Estimates for ideal, clean interfaces

{"compound": "β-SiB3(010)/orthorhombic Zn2SnO4(010) [spinel (110)] junction", "method": "estimated r2SCAN+rVV10", "work of separation [J/m²]": 4.09}